formula	functional	remark	density [g/cm³]
Ti/Al-doped HfO₂ glass (5 cation % Ti and 3 cation % Al)	ML-r²SCAN+rVV10	a learned potential made the glass	9.14
Ti-doped Ta₂O₅ glass (3 cation % Ti)	ML-r²SCAN+rVV10	a learned potential made the glass	7.39